ML estimates (not simulated directly).

rhombohedral ordered AcTe₀.₅Se₀.₅ (No. 166) was studied in ML-r2SCAN+rVV10, where its E_form equals -2.02 eV per atom.

Ca2SiGa6 (P-3m1) was studied in ML-r2SCAN, where its bulk modulus K equals 62 GPa.

Within ML-r2SCAN, the tetragonal Pd₅BrGe (1 1 2) surface (No. 123) is found to have an electron work function of 4.81 eV.

monoclinic Rh₃Ag₆Cu₃Li₆O₁₄ (No. 8) was studied in ML-HSE06, where its estimated bandgap energy equals 0.97 eV.

Within ML-HSE06, Pb3O2(SO4) (Cmcm) is found to have an estimated bandgap energy of 3.91 eV.

triclinic CsSiB₃O₇ (No. 2) was studied in ML-r2SCAN, where its E_form equals -2.68 eV per atom.

a-Sc₀.₄₅Si₀.₃₂La₀.₁₄Al₀.₀₉O₁.₁₉N₀.₃₂ was studied in ML-HSE06 (remark: a learned potential made the glass), where its estimated band gap E_g including band-tail states equals 4.31 eV.

orthorhombic Cu₁₆Rb₆NO₈ (No. 44) was studied in ML-r2SCAN, where its E_form equals -0.62 eV per atom.